Estimates from a network trained on simulations for real and hypothetical materials (not first-principles results):

When Sc₂Ni₄P₃ (P6̄2m) is calculated with ML-r2SCAN meta-GGA, the predicted band gap is 0.00 eV. When a film of NiSi₂ on CdZnTe₂(110) is calculated with ML-r2SCAN meta-GGA, the interface energy is 1.02 J/m².